Predictions of a model fitted to DFT for possibly hypothetical materials

compound; symmetry; system; theory; E_vac − E_CBM [eV]
cubic ordered Ga0.875Al0.125As(100) surface; F-43m, no. 216; from the bulk band edges; ML-r2SCAN+rVV10; 3.78